Surrogate-model predictions

Within ML-predicted r2SCAN, the interstitial O atom [+2] in 3C-SiC is found to have a migration barrier of 3.56 eV.
As on the Hf site next to a Li atom occupying a Hf site in monoclinic HfO2 [P21/c] was studied in ML-predicted HSE06 (remark: shallow levels aren't counted), where its location of ε(-2/-4) above the valence band edge equals 3.92 eV.